Output of a DFT surrogate for real and hypothetical materials

Formula  Symmetry  System  Functional  Remark  Result
Lu₃SnTeRhS₇  Fdd2  -  ML-r²SCAN+rVV10  -  estimated energy band gap 0.85 eV
KCl(110)/ZnGa₂O₄(100)  -  -  ML-r²SCAN+rVV10 with HSE06 band edges  -  band offset VBM(film) − VBM(substrate) -0.16 eV
NdTaO4  P-3  -  ML-r2SCAN  without LO-TO splitting  maximum zone-center phonon frequency (no LO-TO splitting) 831 cm⁻¹
Sc4TiAs5  I4/m  (101) surface  an ML model of the study of adsorption in HSE06+D4 (starting from r²SCAN's structures)  -  H adsorption energy (HSE06+D4) -0.06 eV
Cu3BS4  P3  -  ML-r2SCAN  -  ω_p 2.42 eV
Nb₃Tl–HfSiO₄ interface, with 7 O/nm² at the interface  -  -  ML-r2SCAN  a learned potential made the glass  work of separation with slabs frozen at the interface geometry 1.46 J/m²
Ge₄Se₃Te  Pmn2₁  (110) surface plane, from the bulk band edges  ML-r2SCAN  -  ionization energy 4.68 eV
film of Mg₂La on 6H-SiC(0001)  -  -  ML-r²SCAN with HSE06 band edges  this method failed a lab check  Schottky barrier height for electrons 0.93 eV